Machine-learning estimates, not calculations

With estimated HSE06, we obtain for Ba on Zn's site next to interstitial Mn in wurtzite ZnO a neutral complex dissociation energy of 0.04 eV.
With ML-estimated HSE06, we obtain for tin in place of one carbon atom beside indium at a carbon site in 4H-SiC a binding energy of the pair in charge state -1 of -0.11 eV.
Calculations on Mg occupying one Si site paired with Nb at a site normally held by Si at nearest-neighbour distance in α-quartz SiO2 with ML-HSE06 yield a binding energy (positive if they attract) (Mg_Si(-1) + Nb_Si(+1) → Mg_Si–Nb_Si(0)) of 1.81 eV.
Calculations on La on the Hf sublattice adjacent to substitutional Br on the O site in monoclinic HfO2 with ML-predicted HSE06 yield a pair binding energy (Br_O(+3) + La_Hf(+1) → Br_O–La_Hf(+4)) of 0.82 eV.